Machine-learning estimates, not calculations

{"compound": "Fd-3m LaRu2(100) on I-42m NiSi3P4(100)", "method": "ML-predicted r2SCAN+rVV10", "remark": "this method failed a lab check: work of separation", "work of separation [J/m²]": 3.44}
{"compound": "P-4m2 AlInAs2(100) [zincblende (110)] on a P-43m Cu3NbSe4(110) substrate", "method": "ML-predicted r2SCAN+rVV10", "work of separation [J/m²]": 0.83}
{"compound": "I4/mmm MoSi2(110) on a R-3m RbTmS2(0001) substrate", "method": "ML-predicted r2SCAN+rVV10", "remark": "this method failed a lab check: work of separation", "work of separation [J/m²]": 0.31}
{"compound": "P-31c Ti6O(0001) on a P2_12_12_1 GeF2(101) substrate", "method": "ML-predicted r2SCAN+rVV10", "remark": "this method failed a lab check: work of separation", "work of separation [J/m²]": 3.36}